* tetragonal Sc2Pt9Ga [P4/mmm]: ML-DFT-r2SCAN free-carrier plasma frequency 4.0 eV
* GaS monolayer supported on PdBi2: ML-r2SCAN+rVV10 with HSE06 band edges (remark: this method failed a lab check) Schottky barrier to the conduction band 0.4 eV
* monoclinic PuBr3·6H2O [P2/c]: ML-r2SCAN+rVV10 estimated band-gap energy 1.1 eV
* tetragonal barium trisulfide [P-421m], N_S center, Δμ at the growth limit of lowest defect ΔHf: ML-r2SCAN+rVV10 with HSE06 band edges (remark: further charges may be stable) defect formation energy at mid-gap 3.0 eV
* tetragonal HfCdInAgSnSe6 [P-42m], (201) surface plane: ML-DFT-r2SCAN IP 5.4 eV
* triclinic Y5Si2 [P1]: ML-DFT-r2SCAN estimated band-gap energy 0.0 eV
* C10H21NO7Zn [P-1]: ML-r2SCAN+rVV10 E_f -0.5 eV/atom
* tetragonal ScZrZn [I4mm], (110) surface plane: ML-DFT-r2SCAN γ_surf 1.5 J/m2
* K4Rb2Li6Hf3S12 [C2/m], temperature: 300: ML-DFT-r2SCAN direction-averaged phonon thermal conductivity of the isotopically pure crystal at 300 K from the Boltzmann transport equation with r2SCAN 1.3 W/m·K
* a-La2Zr2O7/MoTe2 monolayer interface: ML-r2SCAN with hybrid band edges (remark: a learned potential made the glass; this method failed a lab check) conduction band offset (barrier for electrons) 2.7 eV
* Li5Ni4CoO10 [C2/m]: ML-r2SCAN+U bulk modulus B 135 GPa
* tetragonal Sc3Hf2Fe8Zn2 [I-4], (110) surface plane: ML-DFT-r2SCAN γ_surf 2.0 J/m2